crystal; space group; case; theory; remark; result
(HfO₂)₀.₆₃(TiO₂)₀.₂₆(SiO₂)₀.₁₁ glass; -; -; ML-r2SCAN+rVV10; a learned potential made the glass; density 7.33 g/cm³
Ag₂GaCd₂AcS₆; #4; -; ML-HSE06 hybrid DFT; -; formation energy -0.95 eV/atom
Bi2ZnSe4; R-3m; -; ML-HSE06+D3; -; formation energy -0.43 eV/atom
benitoite-type MgKP₃O₉; -; N_O defect, growth conditions most conducive to defect formation; ML-r2SCAN with HSE06 band edges; further charges may be stable; formation energy with Fermi level in mid gap 0.98 eV
Sr₃BO₃P; #194; Li_Sr defect; ML-DD-RSH-CAM; further charges may be stable; transition level above valence band (0/-1) 0.89 eV
interface between Zr(0001) and B₂O₃(011̄1) (trigonal boria type); -; -; ML-r2SCAN+rVV10; this method failed a lab check; work of separation 1.29 J/m²
ZnTeF6; R-3; Dy on Te's site; ML-HSE06 hybrid DFT; "further charges may be stable; 4f levels left out"; transition level above valence band (0/-1) 0.90 eV
MoTe₂ monolayer supported on Cu₃Au(111); -; -; ML-r2SCAN+rVV10 with HSE06 band edges; this method failed a lab check; electron barrier 0.54 eV
Cu3Mg2Si3P6; I-43m; -; ML-HSEsol; -; estimated band gap 1.05 eV
silver manganese fluoride (AgMnF₄); #14; (001) face, from the bulk band edges; ML-HSE06 hybrid DFT; -; ionization potential 7.65 eV
NbPd3 on AlGaAs2(001); -; -; ML-r2SCAN with HSE06 band edges; this method failed a lab check; electron barrier 0.92 eV
ScIr contact on GaN(0001); -; -; ML-r2SCAN with HSE06 band edges; this method failed a lab check; electron barrier 0.64 eV
C₁₃H₈AgF₃N₄O₃S₂; #2; -; ML-r2SCAN+rVV10 and HSE06; -; electronic permittivity 3.03
amorphous Pt38Al32Ta30 oxide; -; -; ML-r2SCAN+rVV10; a learned potential made the glass; density 6.64 g/cm³
zirconium aluminum carbide (Zr₂Al₃C₄); #194; (101̄1) face; ML-r2SCAN meta-GGA; -; surface energy 2.34 J/m2
mercury zinc sulfide (Hg₂ZnS₃); #7; (010) face, from the bulk band edges; ML-r2SCAN+rVV10; -; ionization potential 5.95 eV
PuPtAl intermetallic; #189; -; ML-r2SCAN meta-GGA; -; plasma frequency 1.75 eV
Pca2₁ HfO₂(100)/P3₁21 BeF₂(101̄0) heterostructure; -; -; ML-r2SCAN+rVV10 with HSE06 band edges; -; valence offset (film less substrate) 2.98 eV
barium niobium molybdenum oxide (Ba₄Nb₃MoO₁₂); #229; -; ML-HSE06 hybrid DFT; -; estimated band gap 0.00 eV
junction between AlGaSb (50% Al) and InAlSb (12.5% In), coherently strained to (001)-oriented In₀.₅₆₂₅Ga₀.₄₃₇₅Sb; -; -; ML-HSE06+SOC; this method failed a lab check; electron barrier from the first layer into the second 0.28 eV
2L-CdSeO₃(H₂O); -; -; ML-r2SCAN+rVV10; this method failed a lab check; work of separation 0.256 J/m²
cesium titanium(IV) iodide; #225; -; ML-r2SCAN+rVV10; -; hole mass 0.97 m_e
In0.875Ga0.125As/Hg0.3125Mg0.6875Se on GaSb(001); -; -; ML-HSE06+SOC; this method failed a lab check; hole barrier from the first layer into the second 0.97 eV
GeTe₂P₁₂ (101̄2); #164; -; an ML model of the study of adsorption in HSE06+D4 (starting from r2SCAN's structures); -; adsorption energy of COOH by HSE06+D4 -0.46 eV